Surrogate-model predictions

{"formula": "Pm-3m ScAl3(111) on R-3m PdCoO2(0001)", "xc": "estimated r²SCAN+rVV10", "work per unit area to separate the interface into two free surfaces [J m-2]": 5.73}
{"formula": "Sr(001)/Pd-ended PdCoO2(0001)", "xc": "estimated r²SCAN+rVV10", "remark": "this method has passed no lab check, and failed one on pairs that react", "reversible work per unit area to separate the interface into two free surfaces [J m-2]": 2.71}
{"formula": "NbP(101) on SiSe2(100)", "xc": "estimated r²SCAN+rVV10", "remark": "this method failed a lab check: work of separation", "work per unit area to separate the interface into two free surfaces [J m-2]": 0.49}
{"formula": "P63/mmc V2GaC(10-10) on C2/m Ga2O3(100)", "xc": "estimated r²SCAN+rVV10", "remark": "this method failed a lab check: work of separation", "work per unit area to separate the interface into two free surfaces [J m-2]": 0.84}
{"formula": "CuZn(110)/Na2O(110)", "xc": "estimated r²SCAN+rVV10", "remark": "this method failed a lab check: a work of adhesion's change between two substrates", "reversible work per unit area to separate the interface into two free surfaces [J m-2]": 1.38}
{"formula": "tetragonal YSi2(103) on Zr(10-11)", "xc": "estimated r²SCAN+rVV10", "work per unit area to separate the interface into two free surfaces [J m-2]": 3.14}
{"formula": "K2Pt(110) on cubic SrZrO3(110)", "xc": "estimated r²SCAN+rVV10", "work per unit area to separate the interface into two free surfaces [J m-2]": 1.18}
{"formula": "Rh(111) on SmRh(110)", "xc": "estimated r²SCAN+rVV10", "work per unit area to separate the interface into two free surfaces [J m-2]": 3.85}
{"formula": "Nb3B4(001) on HfSi(001)", "xc": "estimated r²SCAN+rVV10", "work per unit area to separate the interface into two free surfaces [J m-2]": 3.74}
{"formula": "Pt(111)/TiAl-ended Ti3AlC(001)", "xc": "estimated r²SCAN+rVV10", "remark": "this method has passed no lab check, and failed one on pairs that react", "reversible work per unit area to separate the interface into two free surfaces [J m-2]": 5.14}
{"formula": "I4/m Ta4N5(001) on Fm-3m Rh(111)", "xc": "estimated r²SCAN+rVV10", "work per unit area to separate the interface into two free surfaces [J m-2]": 3.77}
{"formula": "P63/m Nb3Se4(11-20) on Cmcm TiSi2(010)", "xc": "estimated r²SCAN+rVV10", "work per unit area to separate the interface into two free surfaces [J m-2]": 1.94}
{"formula": "hexagonal C(0001) on MgTiO3(0001)", "xc": "estimated r²SCAN+rVV10", "remark": "this method failed a lab check: work of separation", "work per unit area to separate the interface into two free surfaces [J m-2]": 0.38}
{"formula": "CrB4(101) on Ni3N(0001)", "xc": "estimated r²SCAN+rVV10", "work per unit area to separate the interface into two free surfaces [J m-2]": 4.28}
{"formula": "NbPd3(112) on CaCl2(110)", "xc": "estimated r²SCAN+rVV10", "remark": "this method failed a lab check: work of separation", "work per unit area to separate the interface into two free surfaces [J m-2]": 0.72}
{"formula": "monoclinic MoO2(100) on fcc Co(110)", "xc": "estimated r²SCAN+rVV10", "work per unit area to separate the interface into two free surfaces [J m-2]": 2.09}
{"formula": "LaNi2(100) on AlAs(110)", "xc": "estimated r²SCAN+rVV10", "remark": "this method failed a lab check: work of separation", "work per unit area to separate the interface into two free surfaces [J m-2]": 1.95}
{"formula": "SrHg(111) on WSi2(001)", "xc": "estimated r²SCAN+rVV10", "work per unit area to separate the interface into two free surfaces [J m-2]": 1.9}
{"formula": "HfMo2(100) on CoGe2(111)", "xc": "estimated r²SCAN+rVV10", "work per unit area to separate the interface into two free surfaces [J m-2]": 4.22}
{"formula": "HfRu(110) on TiO2(101) [I4_1/amd]", "xc": "estimated r²SCAN+rVV10", "remark": "this method failed a lab check: work of separation", "work per unit area to separate the interface into two free surfaces [J m-2]": 2.15}
{"formula": "Pm-3m SrTl(110) on P6/mmm YSi2(10-10)", "xc": "estimated r²SCAN+rVV10", "work per unit area to separate the interface into two free surfaces [J m-2]": 1.49}
{"formula": "I41/amd Mg2NF(001) on F-43m Li2AgSb(100)", "xc": "estimated r²SCAN+rVV10", "work per unit area to separate the interface into two free surfaces [J m-2]": 0.94}
{"formula": "ZrGe(010) on ZnGeN2(010)", "xc": "estimated r²SCAN+rVV10", "remark": "this method failed a lab check: work of separation", "work per unit area to separate the interface into two free surfaces [J m-2]": 2.25}
{"formula": "ScAl3(110) on VIr3(100)", "xc": "estimated r²SCAN+rVV10", "work per unit area to separate the interface into two free surfaces [J m-2]": 4.62}
{"formula": "Pt3Si(10-1) on PtO2(010)", "xc": "estimated r²SCAN+rVV10", "remark": "this method failed a lab check: work of separation", "work per unit area to separate the interface into two free surfaces [J m-2]": 2.74}
{"formula": "Pd13Te3(100) on ThRh3(100)", "xc": "estimated r²SCAN+rVV10", "work per unit area to separate the interface into two free surfaces [J m-2]": 3.5}
{"formula": "Po(100) on BaMg2Sb2(10-11)", "xc": "estimated r²SCAN+rVV10", "remark": "this method failed a lab check: work of separation", "work per unit area to separate the interface into two free surfaces [J m-2]": 0.58}
{"formula": "K(110) on Nb3Ge(110)", "xc": "estimated r²SCAN+rVV10", "work per unit area to separate the interface into two free surfaces [J m-2]": 1.17}
{"formula": "NaTlO2(10-14) on SiO2(100) [P4_12_12]", "xc": "estimated r²SCAN+rVV10", "work per unit area to separate the interface into two free surfaces [J m-2]": 2.04}
{"formula": "P-3m1 PtTe2(0001) on I4/mmm In(101)", "xc": "estimated r²SCAN+rVV10", "work per unit area to separate the interface into two free surfaces [J m-2]": 0.62}
{"formula": "Pd5B2(201) on GeSe(100)", "xc": "estimated r²SCAN+rVV10", "remark": "this method failed a lab check: work of separation", "work per unit area to separate the interface into two free surfaces [J m-2]": 1.51}
{"formula": "In(110) on CuCl(100)", "xc": "estimated r²SCAN+rVV10", "remark": "this method failed a lab check: work of separation", "work per unit area to separate the interface into two free surfaces [J m-2]": 0.73}